Estimates for ideal, clean interfaces

formula & method & remark & result \\
\hline
Pnnm CuSe$_2$(010) on a Pm$\bar{3}$m RuAl(100) substrate & ML-estimated r²SCAN+rVV10 & - & work of separation per unit area 3.78 J m⁻² \\
I4/mmm Pt$_2$Si(100) on a Pnma BiCuS$_2$(001) substrate & ML-estimated r²SCAN+rVV10 & this method failed a lab check: work of separation & work of separation per unit area 1.35 J m⁻² \\
Fm-3m Th(100) on Ibam V6Si5(010) & ML-estimated r²SCAN+rVV10 & - & work of separation per unit area 3.09 J m⁻² \\
Fd$\bar{3}$m LaNi$_2$(100) on a Pm$\bar{3}$m Pd$_3$Sn(100) substrate & ML-estimated r²SCAN+rVV10 & - & work of separation per unit area 3.31 J m⁻² \\
P4/nmm SnO(001) on P4/mmm TlAlF4(001) & ML-estimated r²SCAN+rVV10 & - & work of separation per unit area 0.28 J m⁻² \\
Fm-3m ThO2(110) on Fdd2 Sr3As4(010) & ML-estimated r²SCAN+rVV10 & - & work of separation per unit area 0.91 J m⁻² \\
Sn-terminated orthorhombic perovskite-structured SrSnO$_3$(010) covered by Rh(111) & ML-estimated r²SCAN+rVV10 & this method failed a lab check: a work of adhesion's change between two substrates & interface separation energy 2.18 J m⁻² \\
Pnma Ca$_2$GeO$_4$(100) on a R$\bar{3}$ MgTiO$_3$(01$\bar{1}$2) substrate & ML-estimated r²SCAN+rVV10 & - & work of separation per unit area 0.83 J m⁻² \\
P63/mmc Tm(10-10) on P4/nmm WO3(001) & ML-estimated r²SCAN+rVV10 & this method failed a lab check: work of separation & work of separation per unit area 4.11 J m⁻² \\
Fm$\bar{3}$m GeTe(110) on a P4/nmm BiOI(001) substrate & ML-estimated r²SCAN+rVV10 & - & work of separation per unit area 0.31 J m⁻² \\
Fm-3m Au(100) on Pm-3m Ti3InN(100) & ML-estimated r²SCAN+rVV10 & - & work of separation per unit area 3.48 J m⁻² \\
P4mm BaTiO$_3$(100) on a Fd$\bar{3}$m Si(110) substrate & ML-estimated r²SCAN+rVV10 & - & work of separation per unit area 1.74 J m⁻² \\